## BaNi4Sb12 (Im-3), (310) surface
ML-DFT-r2SCAN results
E_surf: 0.5 J/m^2

## Nb2Rh2Y (I4/mmm, #139)
ML-DFT-r2SCAN results
G: 47 GPa

## Ba2Ga3In3Pd9Zn (P4/mmm, #123), Ba–Ga exchange defect, charge: 0
ML-DFT-r2SCAN results
ΔE for site exchange of a nearby atom pair: 2.6 eV

## CsGdSnS4 (P212121)
ML-r²SCAN+rVV10 results
remark: without LO-TO splitting
ω_max(Γ): 385 cm-1